A fitted model's guesses for materials that may not exist (not calculations).

formula; symmetry; system; method; remark; result
Sc2WO6; P42/mnm; -; ML-r2SCAN; without LO-TO splitting; highest-frequency Γ mode without LO–TO splitting 858 cm⁻¹
Ba3Mo2O9; R-3c; Sr substituting for Ba; ML-r2SCAN with HSE06 band edges; further charges may be stable; (+/0) donor level above the valence band 0.87 eV
K6HfTa2Te2O8; P-1; -; ML-r2SCAN and r2SCAN+rVV10; -; ε_∞ 3.53
4H SiC (11-20) covered by Cu3Al (001); -; -; ML-r2SCAN+rVV10 with HSE06 band edges; this method failed a lab check; n-type Schottky barrier 1.72 eV
Tb7DyTe4O8; I4/mmm; Te vacancy (Va_{Te}) diffusion, ion charge: 2, path: the easiest; ML-r2SCAN on a learned potential's paths; -; diffusion barrier 1.34 eV
Mg2Rh2B; Cmmm; -; ML-r2SCAN; -; shear modulus 60 GPa
InxAl1−xAs (x = 0.375)/In0.25Al0.75As0.25Sb0.75 grown on In0.3125Al0.6875As0.4375Sb0.5625(001); -; -; ML-HSE06 + spin-orbit coupling; this method failed a lab check; conduction band offset ΔE_c (positive if lower in the first layer) 0.60 eV
Gd2W2O7; Fd-3m; neutral O vacancy, O-rich; ML-r2SCAN; -; defect formation enthalpy ΔH_f 5.58 eV
(MgO)0.471(TiO2)0.46(Ta2O5)0.07 glass; -; -; ML-HSE06; a learned potential made the glass; predicted energy gap including band tails 4.29 eV
Na2NiPuO6; P21/c; -; ML-r2SCAN+U; -; shear modulus 54 GPa
SrSi7P10; P1; La on Sr's site, in the growth that favours it most; ML-r2SCAN with HSE06 band edges; further charges may be stable; formation energy ΔE_f with the Fermi level at the center of the bandgap 0.16 eV
Cu2SnS3 (010)/InAs (110); -; -; ML-r2SCAN+rVV10; this method failed a lab check; work of separation per unit area 0.88 J m⁻²
Mg2FeAsN4; Pmn21; -; ML-G0W0 with spin-orbit coupling; -; predicted band gap 2.82 eV
HfN (100)/ML PtTe2 junction; -; -; ML-r2SCAN+rVV10; -; energy per unit area to separate the interface into unrelaxed slabs 1.59 J m⁻²
amorphous SiO2/HfO2 with an oxide layer of 75% Ho and 25% Nb; -; -; ML-r2SCAN; "a learned potential made the glass; this method failed a lab check; the HfO2 is largely crystalline"; gate threshold voltage shift -0.228 V
Ba2La2Te5; Cmcm; (130) slab; ML-r2SCAN+rVV10; -; surface energy 0.47 J m⁻²